Surrogate-model predictions

Task: estimate the estimated r2SCAN+rVV10 result for K(110)/NaTaO<sub>3</sub>(120) (remark: this method failed a lab check: a work of adhesion's change between two substrates).
Answer: work of separation 0.78 J/m^2

Q: What does estimated r2SCAN+rVV10 give for Chevrel-phase Mo<sub>3</sub>Te<sub>4</sub>(10-11) deposited on trigonal Ti<sub>6</sub>O(10-10)?
A: The work of separation is 2.63 J/m^2.

Q: What does estimated r2SCAN+rVV10 give for Ba(110)/Ta<sub>2</sub>B(101) (remark: this method has passed no lab check, and failed one on pairs that react)?
A: The work of separation is 1.93 J/m^2.

Task: estimate the estimated r2SCAN+rVV10 result for rhombohedral LiPb(01-12) deposited on orthorhombic Sr<sub>3</sub>GeO(001) (remark: this method failed a lab check: work of separation).
Answer: work of separation 0.84 J/m^2

Task: estimate the estimated r2SCAN+rVV10 result for hexagonal Ta<sub>3</sub>AlC<sub>2</sub>(0001) deposited on rhombohedral MoS<sub>2</sub>(0001) (remark: this method failed a lab check: work of separation).
Answer: work of separation 2.12 J/m^2

Q: What does estimated r2SCAN+rVV10 give for anti-ThCr2Si2-type Gd<sub>2</sub>BiO<sub>2</sub>(101) deposited on monoclinic Ni<sub>3</sub>Sn<sub>4</sub>(20-1)?
A: The work of separation is 1.61 J/m^2.

Q: What does estimated r2SCAN+rVV10 give for I-4 Zr3Te(110) on R-3m RbLuO2(0001) (remark: this method failed a lab check: work of separation)?
A: The work of separation is 0.39 J/m^2.

Q: What does estimated r2SCAN+rVV10 give for tetragonal Mo<sub>2</sub>B(001) deposited on tetragonal PtS(101) (remark: this method failed a lab check: work of separation)?
A: The work of separation is 3.42 J/m^2.

Q: What does estimated r2SCAN+rVV10 give for orthorhombic Cr<sub>3</sub>C<sub>2</sub>(001) deposited on cubic BaMoO<sub>3</sub>(100)?
A: The work of separation is 3.9 J/m^2.

Q: What does estimated r2SCAN+rVV10 give for Ni(001)/Mo<sub>5</sub>Si<sub>3</sub>(101) (remark: this method has passed no lab check, and failed one on pairs that react)?
A: The work of separation is 4.46 J/m^2.

Task: estimate the estimated r2SCAN+rVV10 result for A15 Nb<sub>3</sub>Te(110) deposited on cubic RuAl(110).
Answer: work of separation 4.66 J/m^2

Task: estimate the estimated r2SCAN+rVV10 result for Fm-3m Na2S(111) on F-43m CuBr(110).
Answer: work of separation 0.26 J/m^2